Formula & Space group & Method & Interband ε$_2$ at 1.25 eV \\
\hline
Co$_4$SrB$_3$N$_6$ & No. 229 & ML-DFT-r2SCAN & 11.4 \\
Ti$_3$TaRh & No. 12 & ML-DFT-r2SCAN & 38.4 \\
SrNi2Sn & R-3m & ML-DFT-r2SCAN & 8.8 \\
InGa$_2$S$_4$ & No. 227 & ML-DFT-r2SCAN & 1.33 \\